# Output of a DFT surrogate (not first-principles results)

| Formula | Symmetry | Case | Functional | Remark | Result |
|---|---|---|---|---|---|
| Na2OsF7 | Pnna | - | ML-DFT-r2SCAN | - | formation energy per atom -2.46 eV atom⁻¹ |
| In0.4375Ga0.5625As0.3125Sb0.6875–In0.75Al0.25As0.5Sb0.5 heterointerface on a (110) GaSb substrate | - | - | ML-HSE06+SOC | this method failed a lab check | valence-band offset (In0.4375Ga0.5625As0.3125Sb0.6875 minus In0.75Al0.25As0.5Sb0.5) 0.19 eV |
| AlAs–AlAsP (93.75% P) heterointerface on a (001) GaP substrate | - | - | ML-HSE06+SOC | this method failed a lab check | valence-band offset (AlAs minus AlAs0.0625P0.9375) 0.67 eV |
| a-Hf14.5Si13.1Al6.9O65.5 | - | - | ML-DFT-r2SCAN | a learned potential made the glass | static k value 9.7 |
| TiAl2In2RuW2 | P3m1 | - | ML-DFT-r2SCAN | - | predicted electronic band gap 0.00 eV |
| NaRb4CuSb2 | P-1 | - | ML-r2SCAN+rVV10 | - | m_h 3.4 m₀ |
| Ba3CaY8Ni4O20 | Pm | - | ML-DFT-r2SCAN | - | modulus of elasticity in shear 69 GPa |
| Ti5Mo4In | P4/mmm | - | ML-DFT-r2SCAN | - | formation energy per atom -0.15 eV atom⁻¹ |
| zinc in hexagonal close-packed cobalt at 850 K | - | - | ML-DFT-r2SCAN | - | intergranular segregation free energy -0.13 eV |
| LaAlBr6 | P4_32_12 | - | ML-r2SCAN+U+rVV10 | - | modulus of elasticity in shear 6.3 GPa |
| VP4 on Si(111) | - | - | ML-r2SCAN with HSE06 band edges | this method failed a lab check | electron injection barrier 0.40 eV |
| CaAuBiS3 | P21/m | - | ML-DFT-r2SCAN | - | B_0 46.4 GPa |
| C9H10AgNO2 | P21 | (20-1) surface, from the bulk band edges | ML-DFT-HSE06 | - | ionisation energy 5.96 eV |
| Tl2Si2Sn2PtS8 | P-1 | - | ML-r2SCAN+rVV10 | - | predicted electronic band gap 1.46 eV |
| (105) Pt3Au2 surface | I4/mmm | - | ML-r2SCAN+rVV10 | - | E_surf 1.72 J/m2 |
| La2SBr2 | R-3m | - | ML-DFT-r2SCAN | - | formation energy per atom -2.23 eV atom⁻¹ |